Approximate values from a learned model (not calculations):

InTa₆Zr₃Mg₃Sr in Pnma | ML-r2SCAN | stiffness matrix element C66: 41 GPa
Al₂Au₂Y in I4/mmm | ML-r2SCAN | stiffness matrix element C66: 40 GPa